None of the values below was calculated or measured; each is a machine-learned estimate of what the named method would yield. Some random noise has been added.

If ML-HSE06 is used for one Cr atom in an interstitial position immediately neighbouring Zr at a site normally held by Si in Si (Fd-3m) (remark: all defects neutral), the resulting pair binding energy is 1.2 eV.
System: one Zn atom in an interstitial position attached to a vacancy decorated with three S on adjacent substitutional sites in Si (remark: all defects neutral); functional: ML-HSE06; binding energy of the added interstitial: 2.61 eV.
[ML-HSE06] The complex binding energy (sum of the two neutral formation energies minus that of the neutral pair) for the Fe interstitial paired with one B atom in place of a host Ge atom at nearest-neighbour distance in Ge (Fd-3m) is about 1.1 eV.
Based on ML-HSE06, the binding energy of the added interstitial for the Cr_i defect held at the dopant-decorated vacancy Sn4V in Si (remark: all defects neutral) is estimated at 1.6 eV.
Method: ML-HSE06; property: neutral binding energy (referenced to the two isolated neutral defects, positive if pairing is favoured); structure: one Cd atom in place of a host Si atom immediately neighbouring a single Au atom replacing Ge in SiGe; value: about 1.3 eV.
Result for Si containing the Pd interstitial attached to a complex of one vacancy and two Al on adjoining lattice sites, ML-HSE06 level, trap binding energy (last interstitial only, all species neutral, positive if trapped): 3.3 eV.
The ML-HSE06 result for the binding energy of the Br_Si substitutional defect and Bi at a site normally held by Si in adjacent positions in the silicon lattice (remark: all defects neutral) is 1.1 eV.
The table lists the ML-HSE06 pairwise binding energy for a defect pair in Si with substitutional Ta next to one vanadium atom in place of a host Si atom (remark: all defects neutral) as 2.2 eV.
The value we adopt for the ML-HSE06 pair binding energy (neutral charge states, negative if unbound) of a complex of a substitutional Pd atom and one Co atom in place of a host Ge atom at nearest-neighbour separation in germanium is 0.1 eV.
